| Compound | Symmetry | Functional | Remark | net magnetization [μ_B/atom] |
|---|---|---|---|---|
| Mg7ZrIn4Ru4 | Imm2 | ML-r2SCAN | - | 0.001 |
| LaTb4S2 | P-3m1 | ML-r2SCAN | 4f moments left out | 0.001 |